Rough figures, taken from calculations and perturbed at random

At the approximate hybrid DFT (HSE06) level, a fluorine-on-nitrogen substitution complexed with a fluorine-on-nitrogen substitution in GaN shows a trap level E_t − E_v (4+/2+) of 0.7 eV.
At the approximate hybrid DFT (HSE06) level, Si on Hf's site next to interstitial O in HfO2 [Pca21] shows a trap level E_t − E_v (0/2-) of 2.8 eV.
At the approximate hybrid DFT (HSE06) level, an iron-on-gallium substitution complexed with a silicon-on-gallium substitution in beta-Ga2O3 shows a binding energy of the complex (Fe_Ga⁺ + Si_Ga⁺ → (Fe_Ga-Si_Ga)²⁺, > 0 is attractive) of -0.36 eV.
According to approximate hybrid DFT (HSE06), a boron-on-silicon substitution complexed with a scandium-on-silicon substitution in 4H-SiC (remark: at or just beyond a band edge in HSE06) has a trap level E_t − E_v (+/0) of 0.45 eV.